Estimates for ideal, clean interfaces

- CuAu-type NbIr(110)/PbFCl-type LaSF(101): estimated r2SCAN+rVV10 (remark: this method failed a lab check: work of separation) work of separation 2.24 J/m²
- Fm-3m Ag(111) on Fm-3m Ar(100): estimated r2SCAN+rVV10 (remark: this method failed a lab check: work of separation) work of separation 0.15 J/m²
- hexagonal BaAg5(11-21)/cubic RbI(100): estimated r2SCAN+rVV10 (remark: this method failed a lab check: work of separation) work of separation 0.43 J/m²
- bct In(110)/rhombohedral LaCuO2(11-20): estimated r2SCAN+rVV10 (remark: this method failed a lab check: work of separation) work of separation 0.74 J/m²
- tetragonal WO3(001)/tetragonal Cu2WS4(001): estimated r2SCAN+rVV10 work of separation 0.25 J/m²
- body-centered cubic Nb(100)/orthorhombic Rb2ZnCl4(001): estimated r2SCAN+rVV10 (remark: this method failed a lab check: work of separation) work of separation 0.59 J/m²
- body-centered cubic Mo(100)/A15 Cr3Si(100): estimated r2SCAN+rVV10 work of separation 5.62 J/m²
- RuAl(110)/Sn-ended Zr2SnC(0001) stack: estimated r2SCAN+rVV10 (remark: this method has passed no lab check, and failed one on pairs that react) work of separation 3.29 J/m²
- trigonal Ti2O(10-10)/scheelite ZrGeO4(001): estimated r2SCAN+rVV10 (remark: this method failed a lab check: work of separation) work of separation 3.21 J/m²
- body-centered cubic W(100)/orthorhombic BaCl2(100): estimated r2SCAN+rVV10 (remark: this method failed a lab check: work of separation) work of separation 0.97 J/m²
- α-Ti3AlC2(0001)/hexagonal Tb(10-10): estimated r2SCAN+rVV10 work of separation 2.85 J/m²
- Bi(0001)/MgF2(110) stack: estimated r2SCAN+rVV10 (remark: this method failed a lab check: a work of adhesion's change between two substrates) work of separation 0.25 J/m²
- tetragonal ZrAl3(001)/NaCl-type PaAs(100): estimated r2SCAN+rVV10 work of separation 2.33 J/m²
- cubic Laves phase YRh2(110)/cubic ZrO2(110): estimated r2SCAN+rVV10 (remark: this method failed a lab check: work of separation) work of separation 2.39 J/m²
- P-421c Pd4S(001) on R-3m Bi2Te2Se(0001): estimated r2SCAN+rVV10 (remark: this method failed a lab check: work of separation) work of separation 1.52 J/m²
- rhombohedral NaHoS2(0001)/hexagonal InGaO3(10-10): estimated r2SCAN+rVV10 work of separation 0.7 J/m²